# Neural-network predictions

We ran ML-HSE06 on a learned potential's paths on Sr diffusing interstitially in cubic Sr6TiO8 in Fm-3m (ion charge: 2, path: the easiest) and found that its activation barrier for hopping is 2.5 eV. When tetragonal BaMgSb2 in I4/mmm is calculated with ML-r2SCAN+rVV10, the estimated bandgap energy is 0.0 eV. When the InAs–ZnxCd1−xSe (x = 0.4375) heterointerface on GaAs0.9375Sb0.0625(001) is calculated with ML-HSE06 + spin-orbit coupling (remark: this method failed a lab check), the VBM of InAs relative to Zn0.4375Cd0.5625Se is 1.0 eV. We ran ML-r2SCAN+rVV10 on Li3PO4(010) (lithiophosphate type) with a Na(110) overlayer (remark: this method failed a lab check) and found that its interfacial cleavage energy is 0.3 J m⁻². We ran ML-r²SCAN on the (100) facet of cubic Na3BeF5 in P-43m and found that its surface energy γ is 0.4 J m⁻². We ran ML-r2SCAN+U+rVV10 on trigonal KNaPuCl6 in P-31c and found that its electron effective mass is 44 mₑ. We ran ML-r²SCAN on TaAl2Sn in Ama2 and found that its bulk modulus B_0 is 123 GPa. We ran ML-r²SCAN on the (10-1) facet of monoclinic Sr10P2Se7 in P21/c and found that its ionization potential is 3.6 eV. We ran ML-r²SCAN on Al68C32 glass (1.797 g/cc) (remark: a learned potential made the glass) and found that its low-frequency dielectric constant is 13. We ran ML-r²SCAN on ZrMo2C3 in P63/mmc and found that its formation enthalpy is -0.4 eV per atom. When monoclinic LaHfSiBiO7 in Cc is calculated with ML-r²SCAN, the formation enthalpy is -3.0 eV per atom. When cubic LiSb3 in Im-3 is calculated with ML-r²SCAN, the shear modulus μ is 14 GPa. When H vacancy migration in orthorhombic InNiH3 in Pnma (path: the easiest) is calculated with ML-r2SCAN+U on a learned potential's paths, the activation barrier for hopping is 0.5 eV. We ran ML-r2SCAN+U on triclinic Bi14MoO24 in P1 and found that its estimated bandgap energy is 2.9 eV. We ran ML-r²SCAN on Fe54B27Co19 glass (remark: a learned potential made the glass; the modulus is about 15% above a fully relaxed glass's) and found that its E is 195 GPa. When Co diffusing interstitially in monoclinic Co2AsP3 in P21 (ion charge: 3, path: the easiest) is calculated with ML-HSE06 on a learned potential's paths, the activation barrier for hopping is 1.5 eV. We ran ML-r2SCAN, quasi-harmonic to first order on orthorhombic Cs3MnGe2Au3 in I222 and found that its average linear CTE at 300 K (r2SCAN) is 25 ×10⁻⁶ K⁻¹. When rhombohedral TlRhS2 in R-3m is calculated with ML-r2SCAN+rVV10, the isotopically pure average lattice thermal conductivity at 300 K (r2SCAN, BTE) is 4 W m⁻¹ K⁻¹. We ran ML-r2SCAN+rVV10 on the (110) surface of Sr2Mg3S5 in Cmcm (from the bulk band edges) and found that its ionization potential is 5.4 eV. When monoclinic NpO2(IO3)2 in P21/c is calculated with ML-r2SCAN+rVV10, the electron effective mass is 14 mₑ. When As2Se91Te7 glass is calculated with ML-r2SCAN+rVV10 (remark: a learned potential made the glass), the density ρ is 4.3 g/cm^3. When monoclinic LiSr2TcN4 in P21/m is calculated with ML-r²SCAN, the formation enthalpy is -0.9 eV per atom. When a trigonal CaZn2As2(0001)/orthorhombic BaPdS2(010) stack is calculated with ML-r2SCAN+rVV10 with HSE06 band edges, the VBM of CaZn2As2 relative to BaPdS2 is 1.1 eV. When an amorphous SiO2–HfO2 dielectric stack incorporating a layer of Sc–Tm–O with cation fractions of 50% Sc and 50% Tm is calculated with ML-r²SCAN (remark: a learned potential made the glass; this method failed a lab check; the HfO2 is largely crystalline), the shift in threshold voltage is -0.18 V. When amorphous Al1O1.09N0.27 on monolayer WS2 is calculated with ML-r2SCAN with hybrid band edges (remark: a learned potential made the glass; this method failed a lab check), the ΔE_c (Al1O1.09N0.27 relative to WS2) is 1.6 eV. We ran ML-HSE06 on 98SiO2–2La2O3 glass (mol%) (remark: a learned potential made the glass) and found that its estimated band gap including tail states is 6.3 eV. We ran ML-r2SCAN+rVV10 with HSE06 band edges on CaO(110) (rock salt type) with a V(110) overlayer and found that its n-type Schottky barrier height is 1.2 eV. When 2L-ThNI (SG 59) is calculated with ML-r2SCAN+rVV10 (remark: this method failed a lab check), the reversible work of separation per unit interface area is 0.28 J m⁻². When 96Sc2O3–4Y2O3 glass (mol%) is calculated with an ML model of a learned potential, the density ρ is 3.9 g/cm^3. We ran ML-r2SCAN+rVV10 on orthorhombic CaCdTe2 in Pna21 and found that its shear modulus μ is 6 GPa. We ran an ML model of a dielectric-dependent hybrid + spin-orbit coupling on the Ba0.5Pb0.5Zr0.25Hf0.75O3–CaHfO3 heterointerface on LaAlO3(001) (remark: this method failed a lab check) and found that its CBM of CaHfO3 relative to Ba0.5Pb0.5Zr0.25Hf0.75O3 is 2.0 eV. When amorphous ZrO2 with an Y metal gate is calculated with ML-r²SCAN (remark: a learned potential made the glass; this method failed a lab check), the effective work function of the metal on the dielectric is 3.6 eV.